Output of a DFT surrogate for materials that may not exist (not first-principles results):

When TiZnBi2 (P4/nmm) is calculated with ML-PBEsol + spin-orbit coupling, the bulk resistivity at room temperature is 46.3 μΩ-cm.
When Nb4ReNi4 (I4/m, No. 87) is calculated with ML-r2SCAN, the bulk resistivity at room temperature is 51 μΩ-cm.
We ran ML-r2SCAN on Zr6Cu2C13 (P-3m1, No. 164) and found that its bulk resistivity at room temperature is 36.5 μΩ-cm.
We ran ML-PBEsol on Ni6AgSb2Te6 (P1, No. 1) and found that its bulk resistivity at room temperature is 39.5 μΩ-cm.
We ran ML-r2SCAN on Mg3Ir (P6_3cm, No. 185) and found that its bulk resistivity at room temperature is 14.0 μΩ-cm.
We ran ML-r2SCAN on VNiPd (C222_1, No. 20) and found that its bulk resistivity at room temperature is 33.5 μΩ-cm.
We ran ML-r2SCAN on La8Co3Ni3Ge2 (P-4, No. 81) and found that its bulk resistivity at room temperature is 220 μΩ-cm.
We ran ML-r2SCAN on HfTa2Fe15Co15 (R-3m, No. 166) and found that its bulk resistivity at room temperature is 27.4 μΩ-cm.
When Os6Th5 (Ibam, No. 72) is calculated with ML-r2SCAN, the bulk resistivity at room temperature is 123 μΩ-cm.
When Mo3Rh (Pm-3n, No. 223) is calculated with ML-PBEsol + spin-orbit coupling, the bulk resistivity at room temperature is 69 μΩ-cm.
We ran ML-PBEsol on AlTe16Rh7 (Pnma) and found that its bulk resistivity at room temperature is 93 μΩ-cm.
When TbAg3AsSe5 (P2/m) is calculated with ML-PBEsol, the bulk resistivity at room temperature is 96 μΩ-cm.
When Ti2NbP (R-3m, No. 166) is calculated with ML-PBEsol, the bulk resistivity at room temperature is 37.8 μΩ-cm.
When CoPd5Te (P4/mmm, No. 123) is calculated with ML-PBEsol, the bulk resistivity at room temperature is 25.9 μΩ-cm.
We ran ML-r2SCAN on MgPd8In2 (C2/m, No. 12) and found that its bulk resistivity at room temperature is 7.6 μΩ-cm.
We ran ML-r2SCAN on Y4MgRu2Cu (R-3m, No. 166) and found that its bulk resistivity at room temperature is 27.9 μΩ-cm.
When CrTe2 (Cmc2_1, No. 36) is calculated with ML-r2SCAN, the bulk resistivity at room temperature is 74 μΩ-cm.
We ran ML-r2SCAN on Al9Ni2Ge2B3 (P6_3/mmc, No. 194) and found that its bulk resistivity at room temperature is 26.8 μΩ-cm.
When Ni9SnGe2 (P4/mmm) is calculated with ML-r2SCAN, the bulk resistivity at room temperature is 36.0 μΩ-cm.
We ran ML-r2SCAN on Th2Tl (I4/mcm) and found that its bulk resistivity at room temperature is 45.7 μΩ-cm.
When Zr5Cd2C3 (R-3m) is calculated with ML-PBEsol, the bulk resistivity at room temperature is 31.6 μΩ-cm.
We ran ML-r2SCAN on Sc4Ti3Si4Ni3Ir5 (R3) and found that its bulk resistivity at room temperature is 124 μΩ-cm.
We ran ML-r2SCAN on SrFeMgAl3 (P-6m2) and found that its bulk resistivity at room temperature is 51 μΩ-cm.
When ScMn2Al10 (P21) is calculated with ML-r2SCAN, the bulk resistivity at room temperature is 76 μΩ-cm.
When Nd2ScPd2 (P3m1) is calculated with ML-r2SCAN, the bulk resistivity at room temperature is 115 μΩ-cm.
We ran ML-r2SCAN on Zr9Ag9Hg8O4 (I4cm) and found that its bulk resistivity at room temperature is 53 μΩ-cm.
We ran ML-r2SCAN on ScMgNi (P-62m, No. 189) and found that its bulk resistivity at room temperature is 52 μΩ-cm.
We ran ML-PBEsol on YAg2Si2 (I4/mmm, No. 139) and found that its bulk resistivity at room temperature is 11.6 μΩ-cm.
We ran ML-r2SCAN on CoAuSb6 (C2/m, No. 12) and found that its bulk resistivity at room temperature is 61 μΩ-cm.
When Pd3Hg (I4/mmm, No. 139) is calculated with ML-r2SCAN, the bulk resistivity at room temperature is 13.9 μΩ-cm.
We ran ML-PBEsol on RhIr2Ga8 (C2/m, No. 12) and found that its bulk resistivity at room temperature is 47 μΩ-cm.
We ran ML-r2SCAN on Ag5InLa (P2_1/m, No. 11) and found that its bulk resistivity at room temperature is 31.3 μΩ-cm.